Learned estimates of DFT results for known or invented materials:

[ML-r2SCAN+rVV10] InSiSbSe glass (atomic ratio In:Si:Sb:Se = 8:12:28:52) (remark: a learned potential made the glass): mean bond length = 2.585 Å